Estimates, from a fitted model

Columns: ML-estimated C_44 [gigapascals]; ML-estimated thermal conductivity [W/(m K)]
P2Ir2O7 (Fd-3m), 68 10.2
Ni0.9384Cu0.0816O2, 31 18.0
CaSnF6, 18 4.03
Ca4Al5.64Ga0.36O13, 40 4.28
BaY0.8Gd0.2Mn2O5, 57 2.70
NiSe3 (Pm-3m), 33 10.8
CaO0.3S0.7, 46 8.0
N0.3V0.7, 130 27.0
Nb3Zn, 34 16.4
B3N4, 18 52
Ge0.8Pt6.32W0.8712Re0.0088, 80 10.3
NaAg3Br4, 6.5 0.416
rubidium copper trifluoride (RbCuF3), 28 2.03
tricobalt nitride (Co3N) (R-3c), 90 8.5
V0.97Cr0.03, 34 33.3
CsRuBr4, 5.3 0.73
V2InBrO6, 19 2.66
Zn2GeSe4, 34 2.66
tin tetrachloride (SnCl4), 4.3 1.25
Nb0.14Mo0.86, 110 114
AlIn2F9, 48 4.81
Y4Ge3 (I-43d), 39 1.85
Dy2Te7Ti2, 19 1.46
AuMgPd4, 63 61